Output of a DFT surrogate for materials that may not exist

compound	functional	remark	static dielectric constant
a-Si31.2B3.5O60.8N4.6	ML-r2SCAN meta-GGA	a learned potential made the glass	3.95